# ML estimates (not calculations)

Compound	Space group	Case	Method	Result
ZrCr(PO4)2	#12	300 K	ML-r2SCAN+U	lattice thermal conductivity along the c axis 4 W m⁻¹ K⁻¹
Ca2V2Be2C	C2/m	-	ML-r2SCAN	minimum unscreened ħω_p over polarizations 1.3 eV
ScHf3N5	#6	-	ML-r2SCAN	density 10 g/cm^3
BaMg2PtCu	#129	-	ML-r2SCAN	logarithmic volume derivative of the magnetic moment 0.2
Ni2PtAg	#119	-	ML-r2SCAN	Im ε_inter at ħω = 0.75 eV 56
NaYMo2O8	#2	-	ML-r2SCAN	C11 109 GPa
Na5Sm4Hf4O16F	#82	-	ML-r2SCAN shifted to the HSE06 gap	photon energy at which the direct absorption coefficient reaches 1 μm⁻¹ 6.1 eV
AgAlO(SeO4)	#15	-	ML-r2SCAN+SOC	magnitude of the conduction-band spin splitting 0 meV
K4CaBr6 (11-20) surface	#146	from the bulk band edges	ML-HSE06	CBM depth below vacuum 1.0 eV
VIr2	#194	-	ML-r2SCAN	magnitude of the spin polarisation of the Fermi-level density of states 1 %
Fr2Pt3Se4	#69	-	ML-r2SCAN+SOC	magnitude of the conduction-band spin splitting 0 meV
Hf2Ni2Sb	#127	-	ML-r2SCAN	solar absorptance at zero transmittance 43 %
K2CeMo3O12	#166	-	ML-r2SCAN+SOC	r2SCAN band gap with spin-orbit coupling 2.2 eV
AuZn2GaSe4	#121	-	ML-r2SCAN	predicted change in the smallest direct energy gap per unit volumetric strain -3.9 eV
Hf2MnCo2	Immm	-	ML-r2SCAN	cohesive energy 5.3 eV/atom
SrHo2S4	Pnma	-	ML-r2SCAN	polaron mass for electrons 0.8 mₑ